Surrogate-model predictions

| crystal | method | remark | work of separation [J/m²] |
|---|---|---|---|
| hexagonal Re (10-10) with a NaCl-type ThGe (100) overlayer | ML-predicted r2SCAN+rVV10 | - | 3.82 |
| antiperovskite Sr3BiN (100) with a cubic ZrN (100) overlayer | ML-predicted r2SCAN+rVV10 | this method failed a lab check: work of separation | 1.2 |
| cubic AlAs (110) with a cubic LiBr (110) overlayer | ML-predicted r2SCAN+rVV10 | - | 0.79 |
| monoclinic Ba2ZnO3 (001) with a cubic TiPtGe (110) overlayer | ML-predicted r2SCAN+rVV10 | - | 1.86 |
| I4/mcm Ir3Si(001) on Pnma CaTiO3(010) | ML-predicted r2SCAN+rVV10 | this method failed a lab check: work of separation | 2.46 |
| cubic LaRh2 (110) with a fcc Ag (111) overlayer | ML-predicted r2SCAN+rVV10 | - | 2.32 |
| cubic LaH2 (111) with a monoclinic Ir4Si5 (001) overlayer | ML-predicted r2SCAN+rVV10 | - | 2.49 |
| orthorhombic RuP2 (010) with a cubic TiN (100) overlayer | ML-predicted r2SCAN+rVV10 | this method failed a lab check: work of separation | 1.64 |
| fcc Co (111) with a 1T-PtTe2 (0001) overlayer | ML-predicted r2SCAN+rVV10 | - | 1.79 |
| P63/mmc SrAgP(0001) on Fm-3m GeTe(111) | ML-predicted r2SCAN+rVV10 | - | 1.51 |
| interface between La (111) and rock salt-structured TaN (110) | ML-predicted r2SCAN+rVV10 | this method has passed no lab check, and failed one on pairs that react | 3.49 |
| hexagonal Hf (0001) with a bcc W (100) overlayer | ML-predicted r2SCAN+rVV10 | - | 5.52 |
| interface between Mg (0001) and Ta-terminated TaB2 (0001) | ML-predicted r2SCAN+rVV10 | this method has passed no lab check, and failed one on pairs that react | 3.02 |
| cubic TiW (100) [bcc (100)] with a β-W (100) overlayer | ML-predicted r2SCAN+rVV10 | - | 5.2 |
| sillenite Bi12GeO20 (110) with a sillenite Bi12SiO20 (110) overlayer | ML-predicted r2SCAN+rVV10 | - | 1.28 |
| TiSi2 (010) (Cmcm) with a tetragonal Ti5Se4 (110) overlayer | ML-predicted r2SCAN+rVV10 | - | 2.06 |
| tetragonal CuAl2 (101) with a fcc Cu (100) overlayer | ML-predicted r2SCAN+rVV10 | - | 2.93 |
| hexagonal LaCu2 (0001) with a hexagonal Tm (10-10) overlayer | ML-predicted r2SCAN+rVV10 | - | 2.89 |
| hexagonal Mg (10-10) with a cubic YSe (100) overlayer | ML-predicted r2SCAN+rVV10 | - | 0.82 |
| WC-type ZrTe (10-11) with an orthorhombic IrSi (011) overlayer | ML-predicted r2SCAN+rVV10 | - | 2.85 |
| stannite Cu2CdGeTe4 (103) with an anti-ThCr2Si2-type Gd2BiO2 (001) overlayer | ML-predicted r2SCAN+rVV10 | this method failed a lab check: work of separation | 2.21 |
| orthorhombic MoO3 (100) with an orthorhombic AgCu2PS4 (010) overlayer | ML-predicted r2SCAN+rVV10 | - | 0.23 |
| trigonal ZrTe2 (0001) with a cubic PrB6 (111) overlayer | ML-predicted r2SCAN+rVV10 | - | 0.45 |
| Pm-3n Nb3Pt(110) on Fd-3m ZrMo2(100) | ML-predicted r2SCAN+rVV10 | - | 4.66 |
| tetragonal CuGaS2 (103) with a hexagonal Tc (0001) overlayer | ML-predicted r2SCAN+rVV10 | this method failed a lab check: work of separation | 2.45 |
| fcc Pd (100) with a cubic NbO (100) overlayer | ML-predicted r2SCAN+rVV10 | - | 4.52 |
| tetragonal Ta2Ni (110) with a cubic FeNi3 (111) overlayer | ML-predicted r2SCAN+rVV10 | - | 5.33 |
| orthorhombic V3B4 (112) with a cubic TiC (100) overlayer | ML-predicted r2SCAN+rVV10 | - | 2.96 |
| fcc Pd (110) with a tetragonal TaO2 (100) overlayer | ML-predicted r2SCAN+rVV10 | - | 2.2 |
| interface between Pd (111) and Si-terminated Ti3SiC2 (0001) | ML-predicted r2SCAN+rVV10 | this method has passed no lab check, and failed one on pairs that react | 4.72 |
| C15 NdPt2 (100) with an orthorhombic ZrSi (001) overlayer | ML-predicted r2SCAN+rVV10 | - | 3.13 |
| P63/mmc Mg(10-11) on Cmcm HfSi2(001) | ML-predicted r2SCAN+rVV10 | - | 2.09 |